Estimates for ideal, clean interfaces

hexagonal Be(0001) deposited on rhombohedral SrNiF₆(112̄0) / ML-estimated r2SCAN+rVV10 (remark: this method failed a lab check: work of separation) / work of separation 2.5 J/m²
cubic ZrMo₂(110) deposited on tetragonal CuBSe₂(101) / ML-estimated r2SCAN+rVV10 (remark: this method failed a lab check: work of separation) / work of separation 3 J/m²
orthorhombic FeAl₆(111) deposited on hexagonal Tc(0001) / ML-estimated r2SCAN+rVV10 / work of separation 4.1 J/m²
cubic YPt₃(100) deposited on cubic ScS(100) / ML-estimated r2SCAN+rVV10 / work of separation 2.9 J/m²
P-3m1 SiTe2(01-11) on I41/amd TiO2(112) / ML-estimated r2SCAN+rVV10 (remark: this method failed a lab check: work of separation) / work of separation 0.5 J/m²
MAX-phase Zr₂InN(0001) deposited on CsCl-type TiRe(100) / ML-estimated r2SCAN+rVV10 / work of separation 4.9 J/m²
TiAl3-type NbGa₃(112) deposited on monoclinic HfS₃(001) / ML-estimated r2SCAN+rVV10 (remark: this method failed a lab check: work of separation) / work of separation 0.8 J/m²
P-62m TaN(10-11) on Pmc21 AlGaN2(100) [wurtzite (11-20)] / ML-estimated r2SCAN+rVV10 (remark: this method failed a lab check: work of separation) / work of separation 2.4 J/m²
rutile-type RuO₂(110) deposited on NaCl-type KH(100) / ML-estimated r2SCAN+rVV10 (remark: this method failed a lab check: work of separation) / work of separation 1.3 J/m²
tetragonal HfH₂(112) deposited on tetragonal Fe₂B(101) / ML-estimated r2SCAN+rVV10 / work of separation 3.4 J/m²
hexagonal Ta₃AlC₂(0001) deposited on tetragonal SnO(001) / ML-estimated r2SCAN+rVV10 (remark: this method failed a lab check: work of separation) / work of separation 1.7 J/m²
orthorhombic SrHfO₃(101) deposited on tetragonal K₂MgH₄(001) / ML-estimated r2SCAN+rVV10 / work of separation 1.5 J/m²